AgScIn₇Al₇O₂₄ (space group P3m1)
functional: ML-DFT (r2SCAN)
high-frequency dielectric constant ε_∞: 4.78

BaSrZnS₃ (space group I4/mmm)
functional: ML-r2SCAN+rVV10 and HSE06
high-frequency dielectric constant ε_∞: 4.85

K₂ZnV₂O₇ (space group C2/c)
functional: ML-DFT (r2SCAN)
high-frequency dielectric constant ε_∞: 3.09

MgInGaO₄ (space group R3m)
functional: ML-DFT (r2SCAN)
high-frequency dielectric constant ε_∞: 3.65